formula & space group & case & functional & remark & result \\
\hline
La2NpPaAg2O10 & P2 & - & ML-r2SCAN shifted to the HSE06 gap & - & birefringence (λ = 589 nm) 0.218 \\
PrOBr & P4/nmm & Zr on Pr's site, in the growth that favours it most & ML-r2SCAN+rVV10 with HSE06 band edges & further charges may be stable & formation energy in the +1 charge state with the Fermi level at the valence band maximum -3.08 eV \\